Estimated by a model fitted to DFT

Calculations on a substitutional Li impurity at the Ga site paired with a substitutional Na impurity at the Ga site in alpha-gallium nitride with surrogate DFT-HSE06 (remark: shallow levels aren't counted) yield an ε(4-/3-) − Ev of 2.76 eV. Calculations on a vacancy of Hf next to interstitial Ni in monoclinic HfO2 (P21/c) with surrogate DFT-HSE06 (remark: shallow levels aren't counted) yield an ε(+/2+) − Ev of 0.94 eV. Calculations on substitutional Ge paired with substitutional Y in silicon-I with ML-estimated DFT-HSE06 (remark: shallow levels aren't counted) yield an ε(0/+) − Ev of 0.34 eV. With surrogate DFT-HSE06, we obtain for a substitutional In impurity at the Ga site paired with a Ni interstitial defect in β-gallium oxide (remark: shallow levels aren't counted) an ε(0/+) − Ev of 3.22 eV. Calculations on N on O's site next to Nb on Ge's site in rutile GeO2 (P42/mnm) with ML-DFT-HSE06 (remark: shallow levels aren't counted) yield an ε(+/6+) − Ev of 0.2 eV. With ML-predicted DFT-HSE06, we obtain for a substitutional Ga impurity at the Ce site paired with a Ce vacancy in cubic ceria (remark: shallow levels aren't counted) an ε(3-/2-) − Ev of 1.47 eV. With ML-DFT-HSE06, we obtain for F on N's site next to interstitial C in BN (F-43m) (remark: shallow levels aren't counted) an ε(2-/-) − Ev of 5.54 eV. With ML-estimated DFT-HSE06, we obtain for Ba on Ga's site next to S on P's site in zinc-blende GaP (F-43m) (remark: shallow levels aren't counted) an ε(0/+) − Ev of 0.16 eV. Calculations on a substitutional B impurity at the Zn site paired with a substitutional F impurity at the Se site in cubic zinc selenide with surrogate DFT-HSE06 (remark: shallow levels aren't counted) yield an ε(0/2+) − Ev of 1.76 eV. With ML-predicted DFT-HSE06, we obtain for a substitutional P impurity at the Si site paired with a substitutional Ta impurity at the Si site in beta-silicon nitride (remark: shallow levels aren't counted) an ε(0/2+) − Ev of 2.93 eV. With ML-estimated DFT-HSE06, we obtain for a substitutional Ge impurity at the W site paired with a Se vacancy in 2H-tungsten diselenide (remark: shallow levels aren't counted) an ε(2-/-) − Ev of 0.95 eV. With ML-DFT-HSE06, we obtain for Re on W's site next to Ti on W's site in 2H-WS2 (P63/mmc) (remark: shallow levels aren't counted) an acceptor ionization energy (-/0) of 0.19 eV.